Approximate values from a learned model for possibly hypothetical materials (not calculations):

Bi4SiO8 (C2/m), Pb on Bi's site | ML-DFT-HSE06 (remark: further charges may be stable) | (+/0) charge transition level above the VBM 0.70 eV
La3Rh4Ge4 (I-43m), neutral Ge vacancy, Ge-rich | ML-DFT-r2SCAN | defect formation energy 2.62 eV
Mg$_{2}$CdSe$_{3}$ (#9), $\mathrm{Ag_{Cd}}$ center, in the growth environment that most promotes this defect | ML-r2SCAN+rVV10 with HSE06 band edges (remark: further charges may be stable) | formation energy (E$_{F}$ = E$_{g}$/2) 0.59 eV
CrTi/a-HfSiO$_{4}$ gate stack | ML-DFT-r2SCAN (remark: a learned potential made the glass; this method failed a lab check) | EWF 3.94 eV
SrTeS3 (P212121) | ML-r2SCAN+rVV10 | valence-band hole effective mass 0.86 m_0
C$_{2}$H$_{6}$O$_{6}$S$_{2}$Zn (#9) | ML-r2SCAN+rVV10 | conduction-band effective mass 2.18 m_0
Zn$_{4}$In$_{6}$Se$_{13}$ (#217), $\mathrm{Cr_{In}}$ center | ML-r2SCAN with HSE06 band edges (remark: further charges may be stable) | acceptor ionization energy (0/−) 1.43 eV
β-Al1.5In0.25Ga0.25O3/β-Al1.25Ga0.75O3 on β-AlGaO3(−201) | an ML model of a dielectric-dependent hybrid + spin-orbit coupling (remark: this method failed a lab check) | conduction band offset ΔE$_{c}$ (positive if lower in the first layer) 0.08 eV
amorphous Si$_{0.87}$Y$_{0.13}$O$_{1.24}$N$_{0.46}$ | ML-DFT-r2SCAN (remark: a learned potential made the glass) | form. energy -2.43 eV per atom
amorphous In63Co37 oxide | ML-r2SCAN+rVV10 (remark: a learned potential made the glass) | energy of formation from the elements -1.76 eV per atom
amorphous Si60Al33B7 oxynitride with 40% N | ML-r2SCAN with HSE06's shift (remark: a learned potential made the glass; this method failed a lab check) | predicted band gap energy by the Tauc method 5.31 eV
film of Au(001) on MgF$_{2}$(110) | ML-r2SCAN+rVV10 with HSE06 band edges | Φ$_{Bn}$ 3.39 eV
HgPd$_{4}$S$_{4}$ (#143) | ML-DFT-r2SCAN | shear modulus G 23.7 GPa
Sr$_{2}$Lu$_{2}$O$_{5}$ (#11) | ML-DFT-r2SCAN | Tr(κ$_{L}$)/3 of the isotopically pure material at 300 K (BTE, r2SCAN functional) 5.4 W/m·K
amorphous Se$_{38}$S$_{38}$Ge$_{24}$ | ML-r2SCAN+rVV10 (remark: a learned potential made the glass) | energy of formation from the elements -0.16 eV per atom
Pt$_{2}$CrV$_{3}$(PSe$_{4}$)$_{6}$ (#1) | ML-r2SCAN+U | bulk elastic modulus 22.5 GPa
P-3m1 Co2AlSi2(0001) on R-3m UO2F2(0001) | ML-r2SCAN+rVV10 (remark: this method failed a lab check) | work of separation (WoS) 0.78 J m⁻²
S in hcp Co at 800 K | ML-DFT-r2SCAN | ΔG$_{seg}$ (bulk → GB) -0.93 eV
ZrHSBr (#160) | ML-r2SCAN+rVV10 | conduction-band effective mass 1.11 m_0
amorphous Zr$_{0.86}$Hf$_{0.14}$O$_{2}$ | ML-DFT-r2SCAN (remark: a learned potential made the glass) | ε$_{s}$ 23.7
Ca$_{3}$ScGa$_{2}$N$_{5}$ (#44) | ML-DFT-r2SCAN | bulk elastic modulus 117 GPa
CuInS$_{2}$(110) [I$\bar{4}$2d] covered by TiSi(001) [Pnma] | ML-r2SCAN+rVV10 (remark: this method failed a lab check) | work of separation (WoS) 1.48 J m⁻²
AlLa$_{3}$(CuO$_{3}$)$_{4}$ (#5) | ML-r2SCAN+U | bulk elastic modulus 158 GPa
TaC(100) [Fm$\bar{3}$m]/GeTe(100) [Fm$\bar{3}$m] | ML-r2SCAN+rVV10 with HSE06 band edges (remark: this method failed a lab check) | Φ$_{Bn}$ 0.17 eV